# Surrogate-model predictions for real and hypothetical materials

crystal; method; n-type Schottky barrier [eV]
Ir(111) on CaWO4(112) (scheelite structure); ML-r2SCAN+rVV10 with HSE06 band edges; 1.9
orthorhombic perovskite-type NaTaO3 (010)–Zn (0001) interface; ML-r2SCAN+rVV10 with HSE06 band edges; 0.4